Machine-learning estimates, not calculations

Cmcm Al₂TiO₅(011) with a P-3m1 Sb₂Te(0001) overlayer
functional: ML-r²SCAN+rVV10
remark: this method failed a lab check: work of separation
work of interfacial separation: 0.2 J/m^2

Pm-3m ThTe(110) with a P-3m1 Ni₂In₃(01-11) overlayer
functional: ML-r²SCAN+rVV10
work of interfacial separation: 1.7 J/m^2